Estimates, from a fitted model

# ML-estimated shear modulus [GPa]
Na2Cd2Se3, 14
Mo5SiRu2, 120
Mo2Sc, 57
Gd2Ti3O4 (P41212), 73
CaS3Ru, 41
FeMnO3 (R-3), 71
Cr0.9Fe0.1, 110
EuPbF7, 21